Machine-learning estimates, not calculations

BN, Nb atom at an interstitial site [+2], zinc-blende / estimated r2SCAN / activation energy for migration: 2.13 eV
WS2 [P63/mmc], interstitial Br diffusion, bulk 2H, charge +1 / estimated r2SCAN / migration barrier: 0.57 eV
TiN [Fm-3m], Cu on N moving with a neighbouring V_N, rock-salt / surrogate r2SCAN / kinetic barrier to long-range diffusion: 3.42 eV
ZnTe, mobile interstitial Ga carrying total charge +1, zinc-blende / ML-predicted r2SCAN / migration barrier: 1.02 eV
tetragonal ZrO2, Mg_Zr with a neighbouring V_Zr carrying total charge -6 / ML-predicted HSE06 / migration barrier: 2.67 eV
CdTe, interstitially diffusing W, q = +2, zinc-blende / surrogate HSE06 / kinetic barrier to long-range diffusion: 1.04 eV
BAs [F-43m], Pt migration by the interstitial mechanism, zinc-blende, charge 0 / ML-predicted r2SCAN / rate-limiting migration barrier: 1.3 eV
Cu2O [Pn-3m], +3 state of mobile interstitial Sb, cuprite / ML-estimated r2SCAN / diffusion barrier: 0.84 eV
ZnS, Br interstitial in charge state -1, zinc-blende / ML-predicted HSE06 / hopping barrier for long-range diffusion: 0.94 eV
AlAs [F-43m], interstitial Ge atom in charge state +2, zinc-blende / ML-predicted HSE06 / hopping barrier for long-range diffusion: 1.54 eV
TiSi2 [Fddd], Al on the Si site paired with a Si vacancy, C54 / surrogate r2SCAN / migration barrier: 1.24 eV
SiC [F-43m], Fe migration by the vacancy mechanism, 3C, on C's site, paired with a vacancy of C, charge -2 / ML-HSE06 / migration barrier: 4.82 eV
HfO2 [P21/c], Cr atom at an interstitial site in the 0 charge state, monoclinic / ML-estimated HSE06 / migration barrier: 2.6 eV
Y3Al5O12 [Ia-3d], iron migration by the interstitial mechanism, garnet, charge 0 / ML-predicted r2SCAN / diffusion barrier: 0.46 eV
zinc-blende GaP, interstitial N atom, q = -1 / ML-predicted HSE06 / hopping barrier for long-range diffusion: 1.59 eV
diamond, Zr_C–V_C pair with charge -2 / estimated r2SCAN / long-range migration barrier: 9.23 eV
TiO2 [P42/mnm], Ni interstitial, q = +1, rutile / estimated r2SCAN / rate-limiting migration barrier: 0.42 eV
GeO2, C interstitial with charge +2, α-quartz / ML-estimated HSE06 / energy barrier for diffusion (excluding formation): 1.41 eV
zircon, ZrSiO4, +2 state of Be in interstitial configuration / ML-estimated HSE06 / diffusion barrier: 0.38 eV
wurtzite AlN, Cd(Al) diffusing via V(Al), q = -4 / ML-predicted r2SCAN / migration enthalpy: 2.4 eV
bulk 2H-WSe2, Cr_i in the +1 charge state / ML-predicted r2SCAN / hopping barrier for long-range diffusion: 0.85 eV
Si3N4, La(i)(+1), β-phase / estimated r2SCAN / migration barrier: 0.36 eV
WC-type TaN, substitutional Re on the N sublattice diffusing with a N vacancy / ML-estimated r2SCAN / migration energy: 4.58 eV
In2O3 [Ia-3], Ag_int, q = +2, bixbyite / ML-r2SCAN / long-range migration barrier: 0.77 eV